A fitted model's guesses.

- a-SiTaOxNy (Si:Ta = 77:23, O:N = 72:28): ML-r2SCAN (remark: a learned potential made the glass) estimated Eg including tail states 2.46 eV
- a-As₂₀Ga₉Ge₂₁S₅₀: ML-HSE06 (remark: a learned potential made the glass) estimated bandgap without tail states 2.31 eV
- amorphous Sb73Ta27 oxide: ML-HSE06 (remark: a learned potential made the glass) estimated Eg including tail states 3.75 eV
- amorphous Sb63Al28Ti9 oxide: ML-HSE06 (remark: a learned potential made the glass) estimated Eg including tail states 3.79 eV
- a-Ge₁₆Se₆₃Te₂₁: ML-r²SCAN+D3 (remark: a learned potential made the glass) estimated bandgap without tail states 1.42 eV
- a-Si₀.₈₆Y₀.₁₄O₁.₉₃: ML-r2SCAN (remark: a learned potential made the glass) estimated Eg including tail states 4.92 eV
- amorphous S79La21 oxide: ML-HSE06 (remark: a learned potential made the glass) estimated Eg including tail states 5.49 eV
- a-Si₀.₈₂Ti₀.₁₈O₂: ML-r2SCAN (remark: a learned potential made the glass) estimated Eg including tail states 3.85 eV
- a-Ti₀.₇₂Si₀.₂₈O₂: ML-HSE06 (remark: a learned potential made the glass) estimated Eg including tail states 4.08 eV
- a-Si₀.₇₂La₀.₁₅Sr₀.₁₃O₁.₇₉₅: ML-HSE06 (remark: a learned potential made the glass) estimated Eg including tail states 5.67 eV
- amorphous Ge22Si4S46Se28: ML-r²SCAN+D3 (remark: a learned potential made the glass) estimated bandgap without tail states 2.17 eV
- amorphous Sr51Ti49 oxide: ML-r2SCAN (remark: a learned potential made the glass) estimated Eg including tail states 3.51 eV
- a-Si₀.₅₈Ta₀.₃₇Sc₀.₀₅O₂.₁₆: ML-HSE06 (remark: a learned potential made the glass) estimated Eg including tail states 5.12 eV
- amorphous Si50Al39Y11 oxide: ML-r2SCAN (remark: a learned potential made the glass) estimated Eg including tail states 4.58 eV
- a-Ga₃₈Se₂₈Si₂₂Te₁₂: ML-HSE06 (remark: a learned potential made the glass) estimated bandgap without tail states 2.03 eV
- a-As₃₈Sb₁₇Si₁₂Te₃₃: ML-r²SCAN+D3 (remark: a learned potential made the glass) estimated bandgap without tail states 1.13 eV
- amorphous Al71Sc15Ga14 oxide: ML-HSE06 (remark: a learned potential made the glass) estimated Eg including tail states 5.09 eV
- a-Al₀.₅₂Si₀.₃₃Sr₀.₁₅O₁.₅₉: ML-r2SCAN (remark: a learned potential made the glass) estimated Eg including tail states 4.32 eV
- a-Ti₀.₇₅La₀.₂₅O₁.₈₇₅: ML-HSE06 (remark: a learned potential made the glass) estimated Eg including tail states 4.15 eV
- amorphous Si62Al34Sr4 oxynitride with 10% N: ML-HSE06 (remark: a learned potential made the glass) estimated Eg including tail states 4.96 eV
- amorphous Ge49Se34S17: ML-HSE06 (remark: a learned potential made the glass) estimated bandgap without tail states 1.92 eV
- amorphous Si68Mg17Sc15 oxide: ML-r2SCAN (remark: a learned potential made the glass) estimated Eg including tail states 4.35 eV
- a-Al₀.₄Y₀.₃₆Si₀.₁₅Ti₀.₀₉O₁.₆₂: ML-r2SCAN (remark: a learned potential made the glass) estimated Eg including tail states 3.52 eV
- a-LaAlScOxNy (La:Al:Sc = 62:32:6, O:N = 73:27): ML-HSE06 (remark: a learned potential made the glass) estimated Eg including tail states 3.53 eV
- a-Ge₁₇Se₇₇Si₆: ML-HSE06 (remark: a learned potential made the glass) estimated bandgap without tail states 2.43 eV
- a-TiSiYOxNy (Ti:Si:Y = 56:34:10, O:N = 82:18): ML-HSE06 (remark: a learned potential made the glass) estimated Eg including tail states 3.31 eV
- a-SiMgScLaOxNy (Si:Mg:Sc:La = 49:22:21:8, O:N = 69:31): ML-r2SCAN (remark: a learned potential made the glass) estimated Eg including tail states 3.20 eV
- a-As₄Ge₄₆Se₅₀: ML-HSE06 (remark: a learned potential made the glass) estimated bandgap without tail states 1.85 eV
- a-Ga₉Ge₃₀S₁₉Se₄₂: ML-HSE06 (remark: a learned potential made the glass) estimated bandgap without tail states 2.27 eV
- a-Ta₀.₅Al₀.₄₃Mg₀.₀₇O₁.₉₆₅: ML-HSE06 (remark: a learned potential made the glass) estimated Eg including tail states 4.89 eV
- amorphous Se76Sc21Sr3 oxynitride with 6% N: ML-HSE06 (remark: a learned potential made the glass) estimated Eg including tail states 4.17 eV
- a-Si₀.₅₃Ti₀.₄₄Ta₀.₀₃O₂.₀₁₅: ML-r2SCAN (remark: a learned potential made the glass) estimated Eg including tail states 3.25 eV